# Predictions of a model fitted to DFT for real and hypothetical materials (not first-principles results)

Calculations on a (111)-oriented surface of Cu7AlTiCa in Fm-3m with ML-RPBE yield a hydrogen adsorption energy calculated with the RPBE functional of -0.5 eV.
With ML-RPBE, we obtain for a (110)-oriented surface of Sr9Ti9Sc in P-1 an adsorption energy of CO calculated with the RPBE functional of -2.1 eV.
Calculations on the (112) surface of TiPt5Ga2 in P4/mmm with ML-RPBE yield an adsorption energy of OH calculated with the RPBE functional of -0.5 eV.
With ML-r2SCAN meta-GGA, we obtain for a (100)-oriented surface of In7Pt2Sr in I4/mmm a H adsorption energy (r2SCAN) of -0.2 eV.
With ML-RPBE, we obtain for the (210) surface of Mo4GeB4 in P-4m2 an oxygen adsorption energy calculated with the RPBE functional of -0.7 eV.
With ML-RPBE, we obtain for a (001)-oriented surface of Fe3Ca in P4mm a hydrogen adsorption energy calculated with the RPBE functional of -0.4 eV.
With an ML model of the study of adsorption in HSE06 (starting from r2SCAN's structures), we obtain for the (110) surface of RhAu3In2 in Cmc21 a CO adsorption energy (HSE06) of -1.4 eV.
With an ML model of the study of adsorption in HSE06 (starting from r2SCAN's structures), we obtain for a (101)-oriented surface of RuMgO in P4/nmm a nitrogen adsorption energy calculated with the HSE06 hybrid functional of -0.5 eV.
With ML-RPBE, we obtain for a (211)-oriented surface of Cu2Y2Ca in P4/mbm an adsorption energy of CO calculated with the RPBE functional of -2.0 eV.
With ML-RPBE, we obtain for a (101)-oriented surface of SnPd12Mg3 in P4/mmm an adsorption energy of OH calculated with the RPBE functional of 0.1 eV.
Calculations on the (0001) surface of SiZr4S8 in R-3m with an ML model of the study of adsorption in HSE06+D4 (starting from r2SCAN's structures) yield a ΔE_ads of N (HSE06-D4) of -0.4 eV.
With an ML model of the study of adsorption in HSE06+D4 (starting from r2SCAN's structures), we obtain for a (10-1)-oriented surface of GaInSr in C2/m a ΔE_ads of O (HSE06-D4) of -1.1 eV.
Calculations on the (111) surface of GaRhBe4 in F-43m with an ML model of the study of adsorption in HSE06 (starting from r2SCAN's structures) yield a hydrogen adsorption energy calculated with the HSE06 hybrid functional of -0.8 eV.
Calculations on a (100)-oriented surface of NiGeSe in Pca2_1 with ML-RPBE yield an adsorption energy of OH calculated with the RPBE functional of 0.4 eV.
Calculations on a (110)-oriented surface of Mo5Se4 in I4/m with ML-r2SCAN meta-GGA yield an E_ads of NH3 (r2SCAN) of -1.0 eV.
With ML-RPBE, we obtain for a (131)-oriented surface of Ga12Ti4Sr3Ge4 in Cmmm an oxygen adsorption energy calculated with the RPBE functional of -1.6 eV.
Calculations on the (11-1) surface of AlGa5(ScO3)6 in P-1 with an ML model of the study of adsorption in HSE06 (starting from r2SCAN's structures) yield a NH3 adsorption energy (HSE06) of -1.4 eV.
Calculations on a (102)-oriented surface of AlZnIr4Zr2 in I4/mmm with ML-RPBE yield an oxygen adsorption energy calculated with the RPBE functional of -0.9 eV.
Calculations on a (10-14)-oriented surface of ReErAs in P6_3/mmc with ML-RPBE yield an adsorption energy of CH3 calculated with the RPBE functional of 0.2 eV.
With ML-RPBE, we obtain for the (001) surface of Sr2Ca11Ag2 in Immm a sulfur adsorption energy calculated with the RPBE functional of -3.2 eV.
Calculations on a (0001)-oriented surface of GaNi3V2 in P6_3/mmc with ML-RPBE yield an adsorption energy of CO calculated with the RPBE functional of -1.5 eV.
Calculations on a (101)-oriented surface of Ti7B10C2 in Immm with ML-r2SCAN meta-GGA yield a F adsorption energy (r2SCAN) of -2.1 eV.
Calculations on a (010)-oriented surface of RhNbB in Cmcm with an ML model of the study of adsorption in HSE06 (starting from r2SCAN's structures) yield an OH adsorption energy (HSE06) of -0.4 eV.
Calculations on the (110) surface of Fe52Si9Sn3 in Pm-3m with ML-r2SCAN meta-GGA yield a H adsorption energy (r2SCAN) of -0.8 eV.
Calculations on a (130)-oriented surface of Pt2SnCo in Pmc2_1 with ML-RPBE yield a sulfur adsorption energy calculated with the RPBE functional of -1.1 eV.
With an ML model of the study of adsorption in HSE06 (starting from r2SCAN's structures), we obtain for a (110)-oriented surface of FeEr3Ge3 in Cmcm a nitrogen adsorption energy calculated with the HSE06 hybrid functional of -1.2 eV.
Calculations on the (01-2) surface of SmSc7Ti8Sb8 in P1 with ML-RPBE yield a nitrogen adsorption energy calculated with the RPBE functional of -2.7 eV.
With an ML model of the study of adsorption in HSE06+D4 (starting from r2SCAN's structures), we obtain for the (102) surface of AlLaSb in Pnma a ΔE_ads of H (HSE06-D4) of -0.7 eV.
With an ML model of the study of adsorption in HSE06 (starting from r2SCAN's structures), we obtain for the (10-1) surface of GdCu2O4 in C2/c a hydrogen adsorption energy calculated with the HSE06 hybrid functional of -1.8 eV.
With ML-RPBE, we obtain for a (0001)-oriented surface of Hf3Se4 in R-3m a chlorine adsorption energy calculated with the RPBE functional of 0.2 eV.
Calculations on a (0001)-oriented surface of AlPrTeO6 in P-31c with an ML model of the study of adsorption in HSE06 (starting from r2SCAN's structures) yield a hydrogen adsorption energy calculated with the HSE06 hybrid functional of 0.2 eV.
Calculations on the (111) surface of TiIr3 in Pm-3m with ML-RPBE yield an adsorption energy of CO calculated with the RPBE functional of -2.0 eV.